Calculated results with some random noise added

{"formula": "monoclinic HfO2", "case": "Mg_Hf-Mg_Hf", "xc": "approximate HSE", "remark": "the host may rearrange around Mg_Hf–Mg_Hf(0)", "binding energy (positive if they attract) (between neutral defects) [eV]": 0.59}
{"formula": "4H-SiC", "sg": "P63mc", "case": "Cl on C's site next to interstitial C", "xc": "approximate HSE", "remark": "Cl_C–C_i(+1) has rearranged away from the named sites", "binding energy (positive if they attract) (Cl_C(+1) + C_i(0) → Cl_C–C_i(+1)) [eV]": 4.43}
{"formula": "zinc-blende GaP", "sg": "F-43m", "case": "O on P's site next to Te on P's site", "xc": "approximate HSE", "remark": "the host may rearrange around O_P–Te_P(0)", "binding energy (positive if they attract) (between neutral defects) [eV]": 1.55}
{"formula": "MgO", "case": "Al_Mg-Li_Mg", "xc": "approximate HSE", "binding energy (positive if they attract) (between neutral defects) [eV]": 6.15}